AlSb0.4375As0.5625/In0.1875Al0.8125As0.6875Sb0.3125 heterostructure, (001) orientation, at the in-plane lattice constant of InAs0.6875P0.3125 / ML-HSE06+SOC (remark: this method failed a lab check) / CBO (second layer − the first layer): 0.08 eV